{"formula": "wurtzite-kesterite Ag2ZnSiS4", "xc": "ML-r²SCAN+rVV10", "formation energy per atom [eV atom⁻¹]": -0.60}
{"formula": "cubic HgGa2O4", "sg": "Fd-3m", "xc": "ML-r²SCANh", "formation energy per atom [eV atom⁻¹]": -1.58}
{"formula": "CrP2/GaN(000-1)", "xc": "ML-r²SCAN with HSE06 band edges", "remark": "this method failed a lab check", "electron injection barrier [eV]": 0.51}
{"formula": "sulfur in iridium at 600 K", "xc": "ML-r2SCAN meta-GGA", "ΔG_seg (bulk → GB) [eV]": -1.87}
{"formula": "Cd(0001)/Sr-terminated SrZrO3(010) (orthorhombic perovskite structure)", "xc": "ML-r²SCAN+rVV10 with HSE06 band edges", "electron injection barrier [eV]": 2.11}
{"formula": "trigonal Sr3O4", "sg": "P-3", "xc": "ML-r2SCAN meta-GGA", "predicted band gap [eV]": 3.42}
{"formula": "PbSnO3/BaTiO3 heterostructure, strained to Sr0.5Pb0.5SnO3 (001)", "xc": "an ML model of a dielectric-dependent hybrid with spin–orbit coupling", "remark": "this method failed a lab check", "band offset CBM(BaTiO3) − CBM(PbSnO3) [eV]": -0.20}
{"formula": "tetragonal ordered KSn0.5Ge0.25Si0.25", "sg": "I-4", "xc": "ML-HSE06 hybrid DFT", "predicted band gap [eV]": 1.30}